Surrogate-model predictions for known or invented materials:

cinnabar-type mercuric telluride, F substituting for Te by an ML model of the study of a defect (r2SCAN+rVV10, against HSE06's band edges) (remark: further charges may be stable) → energy of formation of the defect with the Fermi energy at the gap centre, in the growth limit that favours it 0.99 eV
ordered LiTa0.75Nb0.25O3 (No. 146), Ce substituting for Ta by an ML model of the study of a defect (r2SCAN, against HSE06's band edges) (remark: further charges may be stable) → energy of formation of the defect with the Fermi energy at the gap centre, in the growth limit that favours it 1.33 eV